amorphous Sb6Ge5Te67S22 was studied in ML-hybrid DFT (HSE06) (remark: a learned potential made the glass), where its predicted band gap (tail states excluded) equals 1.32 eV.
glassy As41Se12Te47 was studied in ML-hybrid DFT (HSE06) (remark: a learned potential made the glass), where its predicted band gap (tail states excluded) equals 1.45 eV.